formula; symmetry; theory; remark; result
Zr3CoBe3Si2; P-62m; ML-r2SCAN; -; compression modulus 143 GPa
MoNi3 on GaSb(001); -; ML-r2SCAN with HSE06 band edges; this method failed a lab check; Schottky barrier to the conduction band 0.42 eV